Task: estimate the ML-r2SCAN+rVV10 shifted to the HSE06 gap result for I8K2Sr3 (No. 12).
Answer: direct absorption at 589 nm 0.0 per μm

Task: estimate the ML-r2SCAN+U+rVV10 shifted to the HSE06 gap result for Br6MnPd (No. 162).
Answer: direct absorption at 589 nm 23.2 per μm

Task: estimate the ML-r2SCAN shifted to the HSE06 gap result for CaP14Zn (No. 62).
Answer: direct absorption at 589 nm 0.7 per μm

Task: estimate the ML-r2SCAN+rVV10 shifted to the HSE06 gap result for Cl2I4K2Pd (No. 139).
Answer: direct absorption at 589 nm 39.6 per μm